the GaSb0.0625As0.9375/Ga0.75Al0.25As heterojunction, coherently strained to (001)-oriented Zn0.625Cd0.375Se was studied in ML-HSE06 + SOC (remark: this method failed a lab check), where its electron barrier from the first layer into the second equals 0.24 eV.